A fitted model's guesses for materials that may not exist

We ran ML-r2SCAN+rVV10 on single-layer GaSe contacted by HfSiS and found that its unrelaxed work of separation W_sep is 0.27 J/m2.
We ran ML-r2SCAN+rVV10 on single-layer SnS contacted by Pd(111) and found that its unrelaxed work of separation W_sep is 2.01 J/m2.
We ran ML-r2SCAN+rVV10 on monolayer BiOCl on Cu(111) and found that its unrelaxed work of separation W_sep is 0.41 J/m2.
When monolayer SnSe on Hf(0001) is calculated with ML-r2SCAN+rVV10, the unrelaxed work of separation W_sep is 4.06 J/m2.
We ran ML-r2SCAN+rVV10 on single-layer h-BN contacted by Ir(111) and found that its unrelaxed work of separation W_sep is 0.44 J/m2.
When monolayer WSe2 on TaN(110) is calculated with ML-r2SCAN+rVV10, the unrelaxed work of separation W_sep is 1.20 J/m2.
When monolayer GaTe on Cu3Au(111) is calculated with ML-r2SCAN+rVV10, the unrelaxed work of separation W_sep is 0.73 J/m2.
When single-layer ZrS₃ contacted by Pt(110) is calculated with ML-r2SCAN+rVV10, the unrelaxed work of separation W_sep is 2.29 J/m2.
When single-layer PdS₂ contacted by NbS₂ is calculated with ML-r2SCAN+rVV10, the unrelaxed work of separation W_sep is 0.31 J/m2.
We ran ML-r2SCAN+rVV10 on single-layer α-In₂Se₃ (tetrahedral In down) contacted by W(111) and found that its unrelaxed work of separation W_sep is 4.83 J/m2.
When monolayer MoSSe (Se side down) on RhTe2 is calculated with ML-r2SCAN+rVV10, the unrelaxed work of separation W_sep is 0.32 J/m2.
When single-layer h-BN contacted by Ag(100) is calculated with ML-r2SCAN+rVV10, the unrelaxed work of separation W_sep is 0.39 J/m2.
We ran ML-r2SCAN+rVV10 on single-layer MoSi₂N₄ contacted by TiS₂ and found that its unrelaxed work of separation W_sep is 0.29 J/m2.
When single-layer GeSe contacted by NbC(100) is calculated with ML-r2SCAN+rVV10, the unrelaxed work of separation W_sep is 0.84 J/m2.
We ran ML-r2SCAN+rVV10 on single-layer Bi₂Se₃ contacted by CoSi₂(111) and found that its unrelaxed work of separation W_sep is 0.40 J/m2.
We ran ML-r2SCAN+rVV10 on single-layer HfSe₂ contacted by Al(110) and found that its unrelaxed work of separation W_sep is 0.64 J/m2.
When single-layer PdS₂ contacted by ZrSiS is calculated with ML-r2SCAN+rVV10, the unrelaxed work of separation W_sep is 0.29 J/m2.
When monolayer SnO on VN(100) is calculated with ML-r2SCAN+rVV10, the unrelaxed work of separation W_sep is 0.56 J/m2.
When single-layer BiOBr contacted by Ta₂Se is calculated with ML-r2SCAN+rVV10, the unrelaxed work of separation W_sep is 0.27 J/m2.
When monolayer PtS2 on NiAl(110) is calculated with ML-r2SCAN+rVV10, the unrelaxed work of separation W_sep is 1.35 J/m2.
When single-layer GaSe contacted by NbC(100) is calculated with ML-r2SCAN+rVV10, the unrelaxed work of separation W_sep is 0.57 J/m2.
When single-layer MoS₂ contacted by Ti(101̄1) is calculated with ML-r2SCAN+rVV10, the unrelaxed work of separation W_sep is 3.86 J/m2.
When single-layer HfS₂ contacted by Ta(111) is calculated with ML-r2SCAN+rVV10, the unrelaxed work of separation W_sep is 2.43 J/m2.
When monolayer α-In2Se3 (tetrahedral In down) on Al(111) is calculated with ML-r2SCAN+rVV10, the unrelaxed work of separation W_sep is 0.32 J/m2.